Surrogate-model predictions

According to ML-estimated HSE06, a Co atom at an interstitial site beside P on the C site in 4H-SiC has a binding energy (positive if they attract) (P_C(+1) + Co_i(+2) → P_C–Co_i(+3)) of -1.01 eV.